Machine-learning estimates, not calculations

formula  case  method  migration barrier [eV]
orthorhombic disilicon dinitride oxide  interstitial indium (In_i) diffusion, q = +3  ML-estimated r2SCAN meta-GGA  1.01
zinc-blende boron arsenide  tantalum–vacancy pair moving on the boron sublattice, q = -3  estimated HSE06 hybrid DFT  3.76